| Formula | Method | Remark | Result |
|---|---|---|---|
| In0.25Ga0.75As0.75Sb0.25/In0.5Al0.5As0.5Sb0.5 heterojunction, coherently strained to (001)-oriented In0.375Al0.625As | ML-HSE06 with spin–orbit coupling | this method failed a lab check | CBO (In0.5Al0.5As0.5Sb0.5 relative to In0.25Ga0.75As0.75Sb0.25) 0.6 eV |
| MgSe/In0.375Al0.625As0.75P0.25 heterojunction, coherently strained to (110)-oriented AlP0.3125Sb0.6875 | ML-HSE06 with spin–orbit coupling | this method failed a lab check | CBO (In0.375Al0.625As0.75P0.25 relative to MgSe) -0.3 eV |
| GaAs0.75P0.25/GaAs0.0625P0.75Sb0.1875 on GaP(001) | ML-HSE06 with spin–orbit coupling | this method failed a lab check | CBO (GaAs0.0625P0.75Sb0.1875 relative to GaAs0.75P0.25) -0.1 eV |
| GaSb/Hg0.25Cd0.75S0.9375Se0.0625 heterojunction, coherently strained to (001)-oriented AlAs0.625Sb0.375 | ML-HSE06 with spin–orbit coupling | this method failed a lab check | CBO (Hg0.25Cd0.75S0.9375Se0.0625 relative to GaSb) -1.0 eV |
| Ge0.84375Si0.15625/Ge0.28125Si0.71875 heterojunction, coherently strained to (110)-oriented Si | ML-HSE06 with spin–orbit coupling | this method failed a lab check | CBO (Si0.71875Ge0.28125 relative to Si0.15625Ge0.84375) -0.1 eV |
| Ge0.84375Si0.15625/Ge0.34375Si0.65625 heterojunction, coherently strained to (001)-oriented Si0.875Ge0.125 | ML-HSE06 with spin–orbit coupling | this method failed a lab check | CBO (Si0.65625Ge0.34375 relative to Si0.15625Ge0.84375) -0.2 eV |
| In0.1875Al0.8125P/Al0.625Ga0.375As0.6875P0.3125 on Si0.5Ge0.5(001) | ML-HSE06 with spin–orbit coupling | this method failed a lab check | CBO (Al0.625Ga0.375As0.6875P0.3125 relative to In0.1875Al0.8125P) 0.3 eV |
| Ge0.78125Si0.21875/Ge0.5Si0.5 heterojunction, coherently strained to (001)-oriented Ge | ML-HSE06 with spin–orbit coupling | this method failed a lab check | CBO (Si0.5Ge0.5 relative to Si0.21875Ge0.78125) -0.3 eV |
| In0.4375Al0.3125Ga0.25Sb/Ga0.625Al0.375Sb heterojunction, coherently strained to (001)-oriented InP | ML-HSE06 with spin–orbit coupling | this method failed a lab check | CBO (Al0.375Ga0.625Sb relative to In0.4375Al0.3125Ga0.25Sb) 0.1 eV |
| Hg0.0625Zn0.9375Te/Al0.375Ga0.625Sb on InP(001) | ML-HSE06 with spin–orbit coupling | this method failed a lab check | CBO (Al0.375Ga0.625Sb relative to Hg0.0625Zn0.9375Te) -0.3 eV |
| In0.4375Al0.5625As0.75Sb0.25/InP heterojunction, coherently strained to (001)-oriented GaP | ML-HSE06 with spin–orbit coupling | this method failed a lab check | CBO (InP relative to In0.4375Al0.5625As0.75Sb0.25) 0.0 eV |
| Ga0.625Al0.375Sb/In0.25Al0.75As0.8125P0.1875 heterojunction, coherently strained to (001)-oriented GaSb | ML-HSE06 with spin–orbit coupling | this method failed a lab check | CBO (In0.25Al0.75As0.8125P0.1875 relative to Al0.375Ga0.625Sb) -0.4 eV |
| In0.25Al0.75As0.125Sb0.875/In0.4375Al0.5625As0.5625Sb0.4375 on InP(001) | ML-HSE06 with spin–orbit coupling | this method failed a lab check | CBO (In0.4375Al0.5625As0.5625Sb0.4375 relative to In0.25Al0.75As0.125Sb0.875) -0.1 eV |
| Al0.6875In0.3125As/Ge heterojunction, coherently strained to (001)-oriented Al0.5Ga0.5P | ML-HSE06 with spin–orbit coupling | this method failed a lab check | CBO (Ge relative to In0.3125Al0.6875As) 0.2 eV |
| Al0.8125Ga0.1875As0.4375Sb0.5625/AlSb heterojunction, coherently strained to (001)-oriented GaSb | ML-HSE06 with spin–orbit coupling | this method failed a lab check | CBO (AlSb relative to Al0.8125Ga0.1875As0.4375Sb0.5625) 0.3 eV |
| Ge0.40625Si0.59375/Al0.6875In0.3125P heterojunction, coherently strained to (001)-oriented GaAs | ML-HSE06 with spin–orbit coupling | this method failed a lab check | CBO (In0.3125Al0.6875P relative to Si0.59375Ge0.40625) 0.2 eV |
| GaAs/GaSb0.5625As0.4375 heterojunction, coherently strained to (001)-oriented In0.6875Ga0.3125As | ML-HSE06 with spin–orbit coupling | this method failed a lab check | CBO (GaAs0.4375Sb0.5625 relative to GaAs) 0.3 eV |
| MgTe0.0625Se0.9375/Ge0.875Si0.125 heterojunction, coherently strained to (001)-oriented InP | ML-HSE06 with spin–orbit coupling | this method failed a lab check | CBO (Si0.125Ge0.875 relative to MgSe0.9375Te0.0625) -0.7 eV |
| GaAs0.6875Sb0.3125/Hg0.5Zn0.4375Cd0.0625S on Ge(110) | ML-HSE06 with spin–orbit coupling | this method failed a lab check | CBO (Hg0.5Zn0.4375Cd0.0625S relative to GaAs0.6875Sb0.3125) -0.8 eV |
| Al0.375In0.625As/Ga0.6875In0.3125As heterojunction, coherently strained to (001)-oriented Si0.75Ge0.25 | ML-HSE06 with spin–orbit coupling | this method failed a lab check | CBO (In0.3125Ga0.6875As relative to In0.625Al0.375As) -0.2 eV |
| In0.125Ga0.875As0.6875P0.3125/Al0.4375In0.5625P heterojunction, coherently strained to (001)-oriented InP | ML-HSE06 with spin–orbit coupling | this method failed a lab check | CBO (In0.5625Al0.4375P relative to In0.125Ga0.875As0.6875P0.3125) 0.4 eV |
| Al0.5625Ga0.4375As0.4375P0.5625/Ga0.75In0.25As heterojunction, coherently strained to (001)-oriented GaAs | ML-HSE06 with spin–orbit coupling | this method failed a lab check | CBO (In0.25Ga0.75As relative to Al0.5625Ga0.4375As0.4375P0.5625) -0.3 eV |
| GaSb0.5P0.5/ZnS heterojunction, coherently strained to (001)-oriented InP | ML-HSE06 with spin–orbit coupling | this method failed a lab check | CBO (ZnS relative to GaP0.5Sb0.5) -0.2 eV |
| GaAs/AlP0.5625As0.4375 heterojunction, coherently strained to (001)-oriented In0.25Ga0.75As | ML-HSE06 with spin–orbit coupling | this method failed a lab check | CBO (AlAs0.4375P0.5625 relative to GaAs) 0.0 eV |